Estimates from a network trained on simulations for known or invented materials:

* SrSnPb (P-6m2), (11-22) surface: ML-r²SCAN workfunction 3.66 eV
* NbRuB (P-62m): ML-optB86b-vdW estimated E_g 0.00 eV
* amorphous SiO2/HfO2 with an oxide layer of 75% Nd and 25% P: ML-r²SCAN (remark: a learned potential made the glass; this method failed a lab check; the HfO2 is largely crystalline) ΔVt -0.491 V
* ordered In₀.₇₅Ga₀.₂₅N (Cm), Ga_In + In_Ga antisite pair, charge: 0: ML-r²SCAN E_f (close antisite pair) -0.43 eV
* LiInSb4 (Pnma), Ni on Li's site: ML-HSE06 (remark: further charges may be stable) (0/-1) level relative to the valence band maximum 0.55 eV
* Ti₈BaS₁₆ (Fmmm): ML-r2SCAN+rVV10 formation energy from the elements -1.65 eV per atom
* Gd₂SiCl₂ (P3̄m1): ML-HSE06 estimated E_g 0.40 eV
* Ga₂MnO₄ (Pba2): ML-HSE06 electronic dielectric constant 3.53
* interface of PbTiO₃ with PbSnO₃, coherently strained to (001)-oriented PbSnO₃: an ML model of a dielectric-dependent hybrid + spin-orbit coupling (remark: this method failed a lab check) valence-band offset (first layer minus the second layer) 0.48 eV
* a-Si₀.₇₄Y₀.₂₆O₀.₁₈₃N₁.₁₂₅: ML-r²SCAN (remark: a learned potential made the glass) static relative permittivity 12.1
* Mo₃Ga contact on InP(100): ML-r²SCAN interfacial energy 0.84 J m-2
* AgTaO3/LaGa0.5Sc0.5O3 on La0.5Bi0.5Al0.5Sc0.5O3(001): an ML model of a dielectric-dependent hybrid + spin-orbit coupling (remark: this method failed a lab check) valence-band offset (first layer minus the second layer) 0.79 eV
* TaSi(101̄2) surface (P6₃/mmc): an ML model of the study of adsorption in HSE06 (starting from r2SCAN's structures) DFT-HSE06 adsorption energy of atomic hydrogen -0.81 eV
* interface of Ge₀.₄₃₇₅Si₀.₅₆₂₅ with GaP, coherently strained to (001)-oriented GaP: ML-HSE06 + spin-orbit coupling (remark: this method failed a lab check) conduction-band offset (second layer minus the first layer) 0.36 eV
* Sn₂HfSe₆ (P1): ML-r2SCAN+rVV10 formation energy from the elements -0.74 eV per atom
* monolayer BiOCl on Ca2N: ML-r2SCAN+rVV10 with HSE06 band edges (remark: this method failed a lab check) n-type SBH -0.35 eV
* Ba3DyCd2SbO9 (R-3m): ML-GW (G0W0@r2SCAN) (remark: 4f levels left out) estimated E_g 4.21 eV
* PdHg₇Tl₃Mg₂Ba₄ (P4/mbm), Pd_Tl + Tl_Pd antisite pair, charge: 0: ML-r²SCAN E_f (close antisite pair) 0.63 eV
* Ti₂SnNa₂O₇ (P1̄): ML-r²SCAN hole effective mass m_h* 4.9 m_0
* Au₄RhBa₈ (R3̄m): ML-r²SCAN incompressibility 16.5 GPa
* YMn4Al8 (I4/mmm), (310) surface: ML-r²SCAN workfunction 4.10 eV
* Ca₃SiO₅ (P6₃mc), Iᵢ: an ML model of the study of a defect (r2SCAN, against HSE06's band edges, with one trapped carrier's self-interaction removed) (remark: further charges may be stable) E_f(defect) at E_F = (E_V + E_C)/2 for the most favorable chemical potentials 3.80 eV
* NaLaC₂N₄(112) surface (I422): ML-r²SCAN surface formation energy 0.64 J m-2
* K₂SeBr₆ (I4/m): ML-HSEsol (remark: without LO-TO splitting) highest-frequency Γ mode without LO–TO splitting 214 cm-1